Machine-learning estimates for materials that may not exist (not first-principles results).

We ran ML-r2SCAN+rVV10 with HSE06 band edges on tetragonal MgGeAs2(001) contacted by orthorhombic Hf3AlN(001) (remark: this method failed a lab check) and found that its E_c − E_F at the interface is 0.84 eV. When ScIn (No. 221) is calculated with ML-r2SCAN, the resistivity ρ at 300 K is 22.6 uOhm cm.